crystal  space group  system  method  heat of solution from its element [eV]
Hf  #194  dilute solid solution of iron  ML-r2SCAN  1.12
Sb  R-3m  dilute Ge solute  ML-r2SCAN+rVV10  0.27